Within an ML model of a learned potential, a-SiO2-Y2O3-Sc2O3 (molar ratio 83.7:14:2.3) is found to have a ρ_mass of 2.95 g/cm3.